Values estimated by a neural network for real and hypothetical materials (not simulated directly).

When the silver(111)/tellurium dioxide (101) interface is calculated with ML-r2SCAN+rVV10 (remark: this method failed a lab check), the work of separation is 0.55 J m-2.
When orthorhombic Ti₂CaO₄ (No. 62) (at a temperature of 300 K) is calculated with ML-r2SCAN+U, the isotope-pure lattice thermal conductivity (LTC) is 9.4 W m-1 K-1.
When Ba0.5Ca0.5TiO3/Ba0.5Sr0.5Zr0.75Hf0.25O3 on Sr0.5Ca0.5Zr0.75Ti0.25O3(001) is calculated with an ML model of a dielectric-dependent hybrid+SOC (remark: this method failed a lab check), the valence band offset E_v(Ba₀.₅Ca₀.₅TiO₃) − E_v(Ba₀.₅Sr₀.₅Zr₀.₇₅Hf₀.₂₅O₃) is 0.74 eV.
We ran ML-DFT-r2SCAN on the (11-23) surface of TiMnRh4Si2 (R-3m) and found that its surface energy σ is 1.93 J m-2.
We ran ML-r2SCAN with HSE06 band edges on an O_F center in triclinic Bi₅Ti₂O₁₇Se₃F (No. 2) (remark: further charges may be stable) and found that its (0/1−) charge transition level above the VBM is 0.81 eV.
When the cesium oxide (0001)/aluminum fluoride (0001) interface is calculated with ML-r2SCAN+rVV10 with HSE06 band edges, the valence band offset E_v(Cs₂O) − E_v(AlF₃) is 7.04 eV.
When the strontium zirconate/sodium antimonate interface on SrTiO₃(001) is calculated with an ML model of a dielectric-dependent hybrid+SOC (remark: this method failed a lab check), the valence band offset E_v(SrZrO₃) − E_v(NaSbO₃) is 0.41 eV.
When the (013) surface of NaNb2O4(PO4) (P212121) is calculated with ML-DFT-r2SCAN, the valence band maximum below the vacuum level is 7.29 eV.
We ran ML-DFT-HSE06 on orthorhombic Ag₂Tl₂GeS₂O₂ (No. 62) and found that its high-frequency dielectric constant ε_∞ is 6.09.
We ran ML-DFT-PBEsol on orthorhombic Sc₇Cu₂₄Se (No. 44) and found that its incompressibility is 128 GPa.
We ran ML-DFT-r2SCAN on monoclinic Al₃LaC₂(112̄) (No. 11) and found that its r2SCAN-calculated hydrogen adsorption energy ΔE_H is -0.92 eV.
We ran ML-r2SCAN+rVV10 with HSE06 band edges on a F_Se center in tetragonal In₅AgSe₈ (No. 111) (remark: further charges may be stable) and found that its (1+/0) charge transition level above the VBM is 1.12 eV.